Surrogate-model predictions

a cubic Ca (110)/pyrite-type PdSb2 (100) junction was studied in ML-estimated r²SCAN+rVV10, where its work of separation equals 1.99 J/m².
Within ML-estimated r²SCAN+rVV10, a cubic CoSi2 (110)/tetragonal Ni3P (100) junction is found to have a work of separation of 3.39 J/m².
a fcc Th (100)/orthorhombic MgTi2O5 (110) junction was studied in ML-estimated r²SCAN+rVV10 (remark: this method failed a lab check: work of separation), where its work of separation equals 1.71 J/m².
Within ML-estimated r²SCAN+rVV10, a cubic AuZn (110)/rhombohedral AlF3 (01-12) junction (remark: this method failed a lab check: work of separation) is found to have a work of separation of 0.37 J/m².
a fcc Cu (100)/cubic Laves phase PrPt2 (111) junction was studied in ML-estimated r²SCAN+rVV10, where its work of separation equals 2.87 J/m².
Within ML-estimated r²SCAN+rVV10, a cubic CaO (100)/orthorhombic PdF4 (100) junction is found to have a work of separation of 1.92 J/m².
Within ML-estimated r²SCAN+rVV10, a cubic SrTl (110)/orthorhombic BiInO3 (010) junction (remark: this method failed a lab check: work of separation) is found to have a work of separation of 1.75 J/m².
Within ML-estimated r²SCAN+rVV10, a hexagonal PtSb (10-10)/orthorhombic KCuO2 (010) junction (remark: this method failed a lab check: work of separation) is found to have a work of separation of 0.43 J/m².
Within ML-estimated r²SCAN+rVV10, a cubic CoAl (110)/kagome CoSn (10-10) junction is found to have a work of separation of 3.07 J/m².
Within ML-estimated r²SCAN+rVV10, a chalcopyrite CaGeN2 (110)/orthorhombic Zn2SnO4 (100) [spinel (110)] junction is found to have a work of separation of 1.46 J/m².
Within ML-estimated r²SCAN+rVV10, a cubic ScPt3 (100)/B2 TiTc (100) junction is found to have a work of separation of 4.59 J/m².
a tetragonal Sn (101)/hexagonal Pt2Ge (10-10) junction was studied in ML-estimated r²SCAN+rVV10, where its work of separation equals 2.33 J/m².